Predictions of a model fitted to DFT for real and hypothetical materials (not simulated directly).

compound	symmetry	method	remark	result
Ge(SeO3)2	P-3	ML-r2SCAN+rVV10	-	mean electron mass 0.85 m_e
Nb2CuAs	P21/m	ML-r2SCAN meta-GGA	-	shear modulus 90 GPa
NaInCO4	Cm	ML-r2SCAN meta-GGA	-	shear modulus 34.1 GPa
a-Ge0.7Ga0.3O1.85–GaN interface	-	ML-r2SCAN with hybrid band edges	a learned potential made the glass; this method failed a lab check	electron barrier 0.86 eV